Within ML-r²SCAN, Al1 Sc1 Si2 in P3̄m1 is found to have a G-modulus of 45 GPa.
BaSm5AlSnN2 in P4/mmm was studied in ML-r²SCAN, where its G-modulus equals 46 GPa.
Within ML-PBEsol, Au11Pd21 in P4/mmm is found to have a G-modulus of 45 GPa.
Within ML-r²SCAN, Ni4 Pd1 Sm1 in F4̄3m is found to have a G-modulus of 65 GPa.